Surrogate-model predictions

| compound | theory | W_sep [J/m²] |
|---|---|---|
| I-42d CuBS2(110) on R-3c ZnCO3(10-14) | ML-r2SCAN+rVV10 | 0.64 |
| hexagonal Re (0001) deposited on inverse perovskite Ti3AlN (110) | ML-r2SCAN+rVV10 | 4.68 |